Machine-learning estimates, not calculations

With ML-predicted r2SCAN+rVV10, we obtain for cuprite-structured Cu2O(111) with a CoAl(110) overlayer (remark: this method failed a lab check: a work of adhesion's change between two substrates) a work of separation of 2.4 J/m².

With ML-predicted r2SCAN+rVV10, we obtain for Pt(110)/MnPt(110) a work of separation of 4.4 J/m².

Calculations on I4/mcm CoSn2(110) on I4/mmm Sr2TiO4(001) with ML-predicted r2SCAN+rVV10 (remark: this method failed a lab check: work of separation) yield a work of separation of 0.8 J/m².

With ML-predicted r2SCAN+rVV10, we obtain for monoclinic MoO2(10-1)/Sr2Ru3O10(100) a work of separation of 0.6 J/m².